NbTe₂ deposited on H-terminated diamond (001) | ML-r2SCAN with HSE06 band edges (remark: this method failed a lab check) | Schottky barrier height for electrons 4.88 eV
fcc Pt (111) deposited on cubic PbS (111) | ML-r2SCAN+rVV10 (remark: this method failed a lab check) | separation work 1.09 J m⁻²
amorphous Ge10Ga14Se43Te33 | ML-r2SCAN+D3 (remark: a learned potential made the glass) | energy of formation per atom -0.18 eV atom⁻¹
SnY₄AsTe₂ (space group P2/m), (1 1 1̄) surface plane | ML-r2SCAN meta-GGA | work function φ 3.36 eV
MgLi₃SbO₅ (space group P1̄), (0 1 0) surface plane | ML-r2SCAN meta-GGA | surface energy per unit area 0.94 J m⁻²
Mg₄Ge₄Sb₅P₃ (space group P2₁) | ML-r2SCAN meta-GGA | E_f -0.23 eV atom⁻¹
SrSnO3/SrZr0.5Hf0.5O3 on SrTiO3(001) | an ML model of a dielectric-dependent hybrid + SOC (remark: this method failed a lab check) | conduction band offset ΔE_c (positive if lower in SrSnO₃) 1.75 eV
MgWS₄ (space group Cmm2), vacancy on the S sublattice (VS) | ML-DD-RSH-CAM (remark: further charges may be stable) | ε(0/-) − E_v 2.18 eV
KTl₃Sb₃Pt₇Au₂ (space group P4̄m2) | ML-r2SCAN meta-GGA | unscreened plasma frequency 3.77 eV
Zn15Nb (space group P-6m2) | ML-r2SCAN meta-GGA | shear modulus μ 41.4 GPa
nitromagnesite (Mg(NO₃)₂·6H₂O) | ML-r2SCAN+rVV10 | E_f -1.04 eV atom⁻¹
amorphous Ge₁₂Sb₅₁Te₂₇Se₁₀ (at.%) | ML-r2SCAN+rVV10 (remark: a learned potential made the glass) | ΔE_form 0.04 eV atom⁻¹
amorphous Ga₂₉Si₃₃Te₁₇Se₂₁ (at.%) | ML-r2SCAN+rVV10 (remark: a learned potential made the glass) | Young's modulus of elasticity 52.5 GPa
ZnSr₂SbP (space group Cmc2₁) | ML-r2SCANh | static relative permittivity 15.2
Bi₂CaTe₄ (space group P1̄), at T = 300 K | ML-r2SCAN+rVV10 | lattice contribution to thermal conductivity in the isotopically pure limit 1.18 W/m-K
La3Mn4Si4 (space group Immm), neutral La vacancy, La-rich | ML-r2SCAN meta-GGA | defect formation energy 3.66 eV